{"formula": "ScY2N3", "sg": "P-3m1", "xc": "ML-r2SCAN+rVV10", "isotope-pure κ_ph at T = 300 K, averaged over directions (BTE, r2SCAN) [W m-1 K-1]": 12.8}
{"formula": "Zn2MgSi2O7", "sg": "P-421m", "case": "neutral Mg vacancy, Mg-rich", "xc": "ML-r²SCAN", "formation energy [eV]": 10.38}
{"formula": "Ag3Mo in contact with ZrO2", "xc": "ML-r²SCAN", "remark": "a learned potential made the glass", "unrelaxed interfacial separation energy per unit area [J/m²]": 0.71}
{"formula": "AgCuPaURb2Se6", "sg": "R-3", "case": "(21-31) surface", "xc": "ML-r²SCAN", "surface energy per unit area [J/m²]": 0.37}